Estimates, from a fitted model

For each compound: ML-estimated bandgap [eV]; ML-estimated room-temperature thermal conductivity [W/(m K)]; ML-estimated volume per atom V₀ [Å³]; ML-estimated bulk modulus [GPa]; ML-estimated enthalpy of formation [eV/atom]
Fm-3m Ho0.6Tb0.4N, 1.6, 6.3, 14.60, 175, -1.92
Rb3Nb2Te11As, 0.79, 0.59, 34.8, 18.3, -0.56
Cr2ZnKAsO7, 2.9, 2.3, 13.14, 76, -2.04
CuGaRhO4, 1.6, 4.9, 10.46, 173, -1.38
LiSb0.5Bi0.5Te2, 0.07, 0.67, 28.6, 30.4, -0.52
P0.3Si0.7, 1.1, 18, 18.97, 69, -0.15
Cc La3AsSe5F2, 1.7, 1.0, 23.6, 56, -2.29
SnSbTe3, 0.40, 0.51, 32.2, 34.8, -0.19
Sr0.94Pb0.06I2, 4.6, 0.69, 42.2, 18.8, -1.86
Sr0.9Ca0.1AgAs, 0.65, 1.5, 24.3, 54, -0.83
AlNaS2, 4.3, 3.2, 22.0, 34.1, -1.47
Tc0.2Zr0.8SiO4, 3.1, 6.0, 11.72, 181, -3.22
SrNaCO3F, 6.4, 2.0, 14.34, 55, -2.62
BiCl0.6F2.4, 4.0, 0.9, 15.06, 46.0, -2.10
Ba3Dy4Ta4O19, 4.2, 1.4, 14.21, 121, -3.49
Pd3SeO6, 1.7, 6.6, 13.60, 71, -0.67
Ba(GaO2)2, 5.0, 3.7, 15.55, 82, -2.59
F-43m CdTe0.85Se0.15, 1.4, 2.3, 32.4, 43.3, -0.54
Tm2CaO4, 5.6, 2.3, 13.55, 124, -3.75
C2/c AlCsTe2, 2.7, 1.1, 40.2, 12.9, -1.01
C2/m CI2, 2.5, 3.0, 32.4, 12.0, 0.44
PrBO3, 5.8, 2.7, 12.10, 120, -3.40
V11Cu5O30, 1.7, 3.4, 11.50, 66, -2.05
B5EuNaO10, 3.1, 5.4, 10.72, 76, -2.82